A fitted model's guesses for possibly hypothetical materials:

ML-r²SCAN+rVV10 gives amorphous Ge-Sb-Ga-As (20 at.% Sb, 20 at.% Ga and 19 at.% As, balance Ge) (remark: a learned potential made the glass) a modulus of elasticity of 58 GPa.

ML-r²SCAN+rVV10 with HSE06 band edges predicts that P42/mnm RuO2(100) on P63mc AlN(10-10), fit 3 (remark: this method failed a lab check) has a φ_Bn of 3.9 eV.

ML-r²SCAN+rVV10 gives Sb9Mo6As2P4 (P1, triclinic) a ΔH_f of -0.3 eV atom⁻¹.

ML-r2SCAN gives Si3SnO8 (C222) an optical dielectric constant calculated with r2SCAN of 2.5.

ML-r2SCAN gives In2LaBa (R-3m, rhombohedral) a ħω_p of 3.0 eV.

ML-r²SCAN on a learned potential's paths predicts that O vacancy (V_{O}) diffusion in TcMgO3 (R-3, rhombohedral) (ion charge: 2, path: the easiest) has a migration energy ΔE_m of 1.3 eV.

ML-DD-RSH-CAM predicts that Ga on the Be site (Ga_{Be}) in Be2C (Fm-3m, cubic) (remark: further charges may be stable) has a (+1/0) level relative to the valence band maximum of 2.0 eV.

ML-r2SCAN predicts that a Fe3Zr2Si(001) slab (Cmcm, orthorhombic) has an E_vac − E_F of 3.6 eV.

ML-HSE06 gives amorphous S-Se-Sb-Ge (19 at.% Se, 14 at.% Sb and 8 at.% Ge, balance S) (remark: a learned potential made the glass) a predicted gap without tail states of 2.2 eV.

ML-r²SCAN+rVV10 gives amorphous Si89Ba11 oxynitride with 73% N (remark: a learned potential made the glass) a modulus of elasticity of 157 GPa.

ML-HSE06 gives a neutral O vacancy (V_{O}) in Ca2KBO4 (I-42m, tetragonal) (O-rich growth conditions) a formation enthalpy of 6.3 eV.

ML-r2SCAN predicts that Cu3Ba2F10 (C2/m, monoclinic) has an effective mass of electrons of 16 m0.

ML-r²SCAN with HSE06 band edges gives the ScNi2Ga–O-terminated diamond(111) interface (remark: this method failed a lab check) a φ_Bn of 4.2 eV.

ML-r²SCAN+rVV10 predicts that the interface between Cd(0001) and KCl(110) (rock salt type) (remark: this method failed a lab check) has a work of separation (WoS) of 0.3 J/m2.

ML-r²SCAN+rVV10 gives AlMg2LiS4 (I-42m, tetragonal) a direction-averaged coefficient of linear thermal expansion (CLTE) at room temperature of 7 ppm/K.

ML-r²SCAN+rVV10 predicts that amorphous silicon strontium magnesium oxide (Si0.65Sr0.2Mg0.15O1.65) (remark: a learned potential made the glass) has a formation energy E_f of -3.1 eV atom⁻¹.

ML-HSE06 gives ZnTi4As6O24 (Pm, monoclinic) a predicted E_g of 4.7 eV.

ML-r2SCAN gives AlCd2AgO4 (I-4, tetragonal) a bulk modulus B_0 of 116 GPa.

an ML model of a dielectric-dependent hybrid with spin–orbit coupling predicts that a β-(AlxGa1−x)2O3 (x = 0.375)/β-Al1.5In0.25Ga0.25O3 heterostructure, strained to β-Al0.75Ga1.25O3 (001) (remark: this method failed a lab check) has an E_v(first layer) - E_v(second layer) of 0.2 eV.

ML-r²SCAN with hybrid band edges predicts that the a-Y0.6Al0.4O1.5/GaP heterojunction (remark: a learned potential made the glass; this method failed a lab check) has a conduction-band offset ΔE_c (barrier for electrons) of 1.5 eV.

ML-r2SCAN gives the VSi2–CdTe(110) interface a specific interfacial energy of 1.7 J/m2.

ML-r²SCAN+rVV10 gives L12 Ni3Si(100) on perovskite KMgH3(100) (remark: this method failed a lab check) a work of interfacial separation of 1.5 J/m2.

ML-r2SCAN gives the copper–silicon anti-site defect pair in Cu5Si2Se7 (Cc, monoclinic) (charge: 0) an energy required to interchange two atoms on nearby lattice sites of 1.3 eV.

ML-r²SCAN+rVV10 with HSE06 band edges gives Pnma BiCuS2(001) on Fm-3m CdO(100) an E_v(film) - E_v(substrate) of 0.5 eV.

ML-r2SCAN gives the aluminum–indium anti-site defect pair in ordered In0.5Al0.5F3 (C2/m, monoclinic) (charge: 0) an energy required to interchange two atoms on nearby lattice sites of 0.5 eV.

ML-r²SCAN+D3 predicts that amorphous Se-Ge-Ti (37 at.% Ge and 6 at.% Ti, balance Se) (remark: a learned potential made the glass) has an energy of formation of -0.2 eV atom⁻¹.

ML-r2SCAN predicts that a largely disordered NiZr electrode on a-ZrO2, with 2 O/nm² at the interface (remark: a learned potential made the glass) has a work per unit area to separate the interface without relaxation of 4.3 J/m2.

ML-r²SCAN+rVV10 predicts that CuNCl (R-3m, rhombohedral) has an effective mass of holes of 3.2 m0.

ML-r2SCAN predicts that La3Ir4Ge4 (Immm) has an intrinsic resistivity at 300 K of 84 μΩ cm.

an ML model of a learned potential gives amorphous Si61Y28Al11 oxide a mass density (ρ) of 3.1 g cm⁻³.

ML-r2SCAN predicts that amorphous Si83Al9La8 oxide (remark: a learned potential made the glass) has an energy of formation of -3.0 eV atom⁻¹.

ML-r²SCAN+rVV10 gives CoSi2(111)/1L PdS2 an energy per unit area to separate the interface into unrelaxed slabs of 1.1 J/m2.